ML estimates for materials that may not exist

ML-r2SCAN meta-GGA gives NdPdSbO6 (space group P312) an electron polaron mass of 4.5 m_0. ML-r2SCAN meta-GGA predicts that SrMg₅Se₆ (space group C2/m) has an electron polaron mass of 0.357 m_0.